Surrogate-model predictions for materials that may not exist (not simulated directly):

- ZrSn₂ [I4/mcm, tetragonal]: ML-r2SCAN largest phonon DOS gap 1 cm⁻¹